# Approximate values from a learned model for known or invented materials (not simulated directly)

| crystal | symmetry | theory | estimated bandgap energy [eV] |
|---|---|---|---|
| As2FeRuO6 | P21/c, No. 14 | ML-DFT (r2SCAN) | 0.38 |
| ZrGa4Pt12Rh3 | R-3 | ML-DFT (r2SCAN) | 0.00 |
| Al2SeO2 | Cc, No. 9 | ML-r2SCAN+rVV10 | 3.23 |
| cobalt zinc nitride (Co4Zn2N) | Cmmm, No. 65 | ML-DFT (r2SCAN) | 0.00 |